Values estimated by a neural network for real and hypothetical materials (not calculations).

Task: estimate the ML-HSE06 with spin–orbit coupling result for a GaAs1−xSbx (x = 0.6875)/InxGa1−xAs (x = 0.25) heterostructure, (001) orientation, at the in-plane lattice constant of Al0.75Ga0.25Sb.
Answer: estimated bandgap of In0.25Ga0.75As 0.21 eV

Task: estimate the ML-HSE06 with spin–orbit coupling result for an InP/In0.25Ga0.75As0.6875Sb0.3125 heterostructure, (001) orientation, at the in-plane lattice constant of InP.
Answer: estimated bandgap of In0.25Ga0.75As0.6875Sb0.3125 0.51 eV

Q: What does ML-HSE06 with spin–orbit coupling give for an AlAs1−xSbx (x = 0.125)/In0.125Al0.5625Ga0.3125As0.5P0.5 heterostructure, (001) orientation, at the in-plane lattice constant of In0.6875Ga0.3125P?
A: The estimated bandgap of In0.125Al0.5625Ga0.3125As0.5P0.5 is 1.8 eV.

Task: estimate the ML-HSE06 with spin–orbit coupling result for GaAs0.625P0.375/GaAs on Zn0.5625Mg0.4375S(001).
Answer: estimated bandgap of GaAs 1.4 eV

Q: What does ML-HSE06 with spin–orbit coupling give for an AlxGa1−xSb (x = 0.8125)/In0.5Ga0.5As0.625Sb0.375 heterostructure, (001) orientation, at the in-plane lattice constant of In0.9375Al0.0625As?
A: The estimated bandgap of In0.5Ga0.5As0.625Sb0.375 is 0.27 eV.

Q: What does ML-HSE06 with spin–orbit coupling give for a CdTe/HgxMg1−xTe (x = 0.375) heterostructure, (001) orientation, at the in-plane lattice constant of Zn0.5Cd0.5Te?
A: The estimated bandgap of Hg0.375Mg0.625Te is 1.4 eV.

Q: What does ML-HSE06 with spin–orbit coupling give for a ZnS/InxGa1−xAs (x = 0.1875) heterostructure, (001) orientation, at the in-plane lattice constant of GaAs?
A: The estimated bandgap of In0.1875Ga0.8125As is 1.0 eV.

Q: What does ML-HSE06 with spin–orbit coupling give for an InxGa1−xSb (x = 0.3125)/InP1−xSbx (x = 0.5625) heterostructure, (001) orientation, at the in-plane lattice constant of GaSb?
A: The estimated bandgap of InP0.4375Sb0.5625 is 0.39 eV.

Q: What does ML-HSE06 with spin–orbit coupling give for InP/In0.8125Ga0.1875P on In0.8125Ga0.1875P(110)?
A: The estimated bandgap of In0.8125Ga0.1875P is 1.5 eV.

Q: What does ML-HSE06 with spin–orbit coupling give for an InxGa1−xAs (x = 0.6875)/AlxGa1−xSb (x = 0.1875) heterostructure, (001) orientation, at the in-plane lattice constant of InP?
A: The estimated bandgap of Al0.1875Ga0.8125Sb is 0.8 eV.

Q: What does ML-HSE06 with spin–orbit coupling give for an In0.1875Ga0.8125As0.875P0.125/Ge heterostructure, (001) orientation, at the in-plane lattice constant of GaAs?
A: The estimated bandgap of Ge is 0.7 eV.

Q: What does ML-HSE06 with spin–orbit coupling give for a ZnxCd1−xSe (x = 0.4375)/Hg0.1875Cd0.6875Mg0.125S0.875Se0.125 heterostructure, (001) orientation, at the in-plane lattice constant of GaSb?
A: The estimated bandgap of Hg0.1875Cd0.6875Mg0.125S0.875Se0.125 is 1.6 eV.

Task: estimate the ML-HSE06 with spin–orbit coupling result for Si0.5Ge0.5/Si0.875Ge0.125 on In0.125Al0.875As(110).
Answer: estimated bandgap of Si0.875Ge0.125 0.7 eV

Q: What does ML-HSE06 with spin–orbit coupling give for a Si1−xGex (x = 0.65625)/AlxGa1−xAs (x = 0.1875) heterostructure, (001) orientation, at the in-plane lattice constant of Si?
A: The estimated bandgap of Al0.1875Ga0.8125As is 1.2 eV.

Task: estimate the ML-HSE06 with spin–orbit coupling result for a Cd0.875Mg0.125S0.8125Se0.1875/InxGa1−xAs (x = 0.4375) heterostructure, (110) orientation, at the in-plane lattice constant of InP.
Answer: estimated bandgap of In0.4375Ga0.5625As 0.61 eV

Task: estimate the ML-HSE06 with spin–orbit coupling result for In0.125Al0.75Ga0.125Sb/Al0.1875Ga0.8125Sb on GaSb(001).
Answer: estimated bandgap of Al0.1875Ga0.8125Sb 0.8 eV

Task: estimate the ML-HSE06 with spin–orbit coupling result for an Al0.75Ga0.25As0.8125Sb0.1875/AlxGa1−xAs (x = 0.5) heterostructure, (001) orientation, at the in-plane lattice constant of InP.
Answer: estimated bandgap of Al0.5Ga0.5As 1.4 eV

Q: What does ML-HSE06 with spin–orbit coupling give for a GaAs1−xSbx (x = 0.875)/In0.6875Al0.3125As0.75Sb0.25 heterostructure, (001) orientation, at the in-plane lattice constant of GaSb?
A: The estimated bandgap of In0.6875Al0.3125As0.75Sb0.25 is 0.60 eV.

Q: What does ML-HSE06 with spin–orbit coupling give for a Si1−xGex (x = 0.8125)/Si1−xGex (x = 0.1875) heterostructure, (001) orientation, at the in-plane lattice constant of Si0.78125Ge0.21875?
A: The estimated bandgap of Si0.8125Ge0.1875 is 1.0 eV.

Q: What does ML-HSE06 with spin–orbit coupling give for an InAs/InxAl1−xAs (x = 0.8125) heterostructure, (001) orientation, at the in-plane lattice constant of AlAs0.8125Sb0.1875?
A: The estimated bandgap of In0.8125Al0.1875As is 0.8 eV.

Task: estimate the ML-HSE06 with spin–orbit coupling result for an In0.625Ga0.375As0.5625P0.4375/Zn0.1875Cd0.3125Mg0.5Se heterostructure, (001) orientation, at the in-plane lattice constant of InP.
Answer: estimated bandgap of Zn0.1875Cd0.3125Mg0.5Se 2.5 eV

Task: estimate the ML-HSE06 with spin–orbit coupling result for ZnSe/In0.0625Al0.3125Ga0.625P on GaAs(001).
Answer: estimated bandgap of In0.0625Al0.3125Ga0.625P 1.9 eV

Task: estimate the ML-HSE06 with spin–orbit coupling result for a Hg0.0625Zn0.9375S0.6875Te0.3125/Al0.5Ga0.5As0.625P0.375 heterostructure, (001) orientation, at the in-plane lattice constant of GaAs0.875Sb0.125.
Answer: estimated bandgap of Al0.5Ga0.5As0.625P0.375 1.8 eV

Task: estimate the ML-HSE06 with spin–orbit coupling result for an InAs/In0.1875Al0.375Ga0.4375Sb heterostructure, (001) orientation, at the in-plane lattice constant of InP.
Answer: estimated bandgap of In0.1875Al0.375Ga0.4375Sb 0.8 eV

Q: What does ML-HSE06 with spin–orbit coupling give for an AlAs1−xSbx (x = 0.3125)/AlAs1−xSbx (x = 0.25) heterostructure, (001) orientation, at the in-plane lattice constant of InAs?
A: The estimated bandgap of AlAs0.75Sb0.25 is 1.2 eV.

Q: What does ML-HSE06 with spin–orbit coupling give for an InxGa1−xSb (x = 0.3125)/In0.125Al0.125Ga0.75Sb heterostructure, (001) orientation, at the in-plane lattice constant of InP?
A: The estimated bandgap of In0.125Al0.125Ga0.75Sb is 0.64 eV.

Q: What does ML-HSE06 with spin–orbit coupling give for an In0.3125Ga0.6875As0.6875P0.3125/Ge heterostructure, (001) orientation, at the in-plane lattice constant of GaAs?
A: The estimated bandgap of Ge is 0.7 eV.

Q: What does ML-HSE06 with spin–orbit coupling give for AlAs/Al0.125Ga0.875As0.9375P0.0625 on GaAs(001)?
A: The estimated bandgap of Al0.125Ga0.875As0.9375P0.0625 is 1.5 eV.

Q: What does ML-HSE06 with spin–orbit coupling give for a Si1−xGex (x = 0.5)/Ge heterostructure, (001) orientation, at the in-plane lattice constant of Si0.25Ge0.75?
A: The estimated bandgap of Ge is 0.7 eV.

Q: What does ML-HSE06 with spin–orbit coupling give for an InxAl1−xAs (x = 0.125)/AlP1−xSbx (x = 0.75) heterostructure, (001) orientation, at the in-plane lattice constant of GaSb?
A: The estimated bandgap of AlP0.25Sb0.75 is 1.2 eV.

Q: What does ML-HSE06 with spin–orbit coupling give for InAs0.9375Sb0.0625/ZnTe on In0.9375Ga0.0625P(001)?
A: The estimated bandgap of ZnTe is 1.9 eV.

Q: What does ML-HSE06 with spin–orbit coupling give for an AlAs1−xPx (x = 0.625)/In0.125Ga0.875As0.25P0.75 heterostructure, (001) orientation, at the in-plane lattice constant of Al0.3125Ga0.6875P?
A: The estimated bandgap of In0.125Ga0.875As0.25P0.75 is 1.9 eV.